Machine-learning estimates, not calculations

Calculations on the β-W(111)/trigonal Sb2Te(0001) interface with surrogate r2SCAN+rVV10 yield an interfacial work of separation of 3.26 J/m^2.

With surrogate r2SCAN+rVV10, we obtain for the rock-salt NdTe(100)/orthorhombic Cu2GeTe3(010) interface an interfacial work of separation of 0.8 J/m^2.

Calculations on the tetragonal TiSb2(101)/cubic GaAs(110) interface with surrogate r2SCAN+rVV10 (remark: this method failed a lab check: work of separation) yield an interfacial work of separation of 0.95 J/m^2.

Calculations on the δ-NbN(100)/cubic KBr(100) interface with surrogate r2SCAN+rVV10 (remark: this method failed a lab check: work of separation) yield an interfacial work of separation of 0.38 J/m^2.

With surrogate r2SCAN+rVV10, we obtain for the tetragonal TiAlN2(001) [rock salt (100)]/C15 ZrW2(111) interface an interfacial work of separation of 3.51 J/m^2.

With surrogate r2SCAN+rVV10, we obtain for the trigonal Ti2O(10-10)/tetragonal CoPt(100) interface an interfacial work of separation of 5.07 J/m^2.

Calculations on the hexagonal Ru(10-10)/hexagonal TiB2(10-11) interface with surrogate r2SCAN+rVV10 yield an interfacial work of separation of 5.32 J/m^2.

With surrogate r2SCAN+rVV10, we obtain for the L12 HfIr3(100)/fcc Pd(111) interface an interfacial work of separation of 5.15 J/m^2.

Calculations on the fluorite-type NiSi2(110)/trigonal SrZn2P2(0001) interface with surrogate r2SCAN+rVV10 (remark: this method failed a lab check: work of separation) yield an interfacial work of separation of 0.86 J/m^2.

Calculations on the fluorite-type PrH2(111)/trigonal La2O3(0001) interface with surrogate r2SCAN+rVV10 (remark: this method failed a lab check: work of separation) yield an interfacial work of separation of 1.68 J/m^2.

Calculations on the orthorhombic Fe3Al2Si4(010)/L10 MnPt(101) interface with surrogate r2SCAN+rVV10 yield an interfacial work of separation of 3.14 J/m^2.

With surrogate r2SCAN+rVV10, we obtain for the orthorhombic FeAl3Si2(100)/cubic LuNiSb(100) interface (remark: this method failed a lab check: work of separation) an interfacial work of separation of 2.15 J/m^2.

Calculations on I4/mmm NbGa3(112) on P21/c Bi2O3(010) with surrogate r2SCAN+rVV10 (remark: this method failed a lab check: work of separation) yield an interfacial work of separation of 0.84 J/m^2.

With surrogate r2SCAN+rVV10, we obtain for P-6m2 ZrTe(11-20) on P4/mmm FePt(001) an interfacial work of separation of 2.8 J/m^2.

With surrogate r2SCAN+rVV10, we obtain for the monoclinic Nb2Se3(10-1)/4H SiC(11-20) interface (remark: this method failed a lab check: work of separation) an interfacial work of separation of 0.61 J/m^2.

With surrogate r2SCAN+rVV10, we obtain for the tetragonal AlInAs2(112) [zincblende (110)]/tetragonal CdGeAs2(110) interface an interfacial work of separation of 1.49 J/m^2.